ML-r²SCAN predicts that C<sub>8</sub>H<sub>12</sub>MgN<sub>2</sub>O<sub>8</sub> (P2<sub>1</sub>/c) has a r2SCAN gap without the coupling of 4.46 eV.
ML-r²SCAN gives Au3 Ge1 Si2 (P4/mmm) a resistivity times mean free path of 11.0 ×10⁻¹⁶ Ω m².
ML-r²SCAN predicts that Mg1 Mn1 Se8 Y4 (F-43m) has a Curie Weiss temperature of -26 K.
ML-r²SCAN + spin-orbit coupling gives Hf3 O8 Sn1 (P1) a r2SCAN gap with the coupling of 4.20 eV.
ML-r²SCAN shifted to the HSE06 gap + spin-orbit coupling predicts that Cs2 F4 Zn1 (I4/mmm) has a refractive index at long wavelengths of 1.548.
ML-r²SCAN+rVV10 predicts that a Ca(001)/Nb-terminated Nb<sub>2</sub>AlC(0001) (211 MAX type) stack has a spacing of 2.83 Å.
ML-r²SCAN gives Co1 Fe1 Mn1 Si2 (I-4m2) a universal anisotropy index of 0.32.
ML-r²SCAN+rVV10 predicts that P-31c Ti<sub>3</sub>O(0001) covered by Pm-3m BaMoO<sub>3</sub>(100) has a contact potential of -1.37 eV.